## Fm3̄m LiF(100) grown on Pnma LaBO₃(100), lattice match 2
ML-r2SCAN+rVV10 with HSE06 band edges results
electron barrier from LaBO₃ into LiF: 2.62 eV

## WCuRh₂ [I4/mmm]
ML-r2SCAN results
interband imaginary permittivity ε″ at 1.25 eV: 32.9

## K2LiAl3F12 [R-3m]
ML-r2SCAN shifted to the HSE06 gap results
589 nm birefringence: 0.0043

## LaPa₃Ir [P2₁/m]
ML-r2SCAN results
spin polarization P of the electric current: -10 %

## CaCuON [P2₁/c]
ML-r2SCAN + SOC results
conduction-band spin splitting: 0.0 meV

## Sn₂SbS₂I₃ [Cmc2₁]
ML-r2SCAN+rVV10 shifted to the HSE06 gap results
589 nm birefringence: 0.58

## ordered Mg₀.₁₂₅Zn₀.₈₇₅Te [F4̄3m]
ML-r2SCAN results
r2SCAN gap without SOC: 1.87 eV

## AuZn on β-Ga2O3(100)
ML-r2SCAN with HSE06 band edges results
remark: this method failed a lab check
hole Schottky barrier: 3.70 eV